amorphous 89.5SiO$_2$–5.5Al$_2$O$_3$–5Ta$_2$O$_5$ (mol%) | ML-r2SCAN (remark: a learned potential made the glass) | predicted E$_g$ (with band tails) 4.16 eV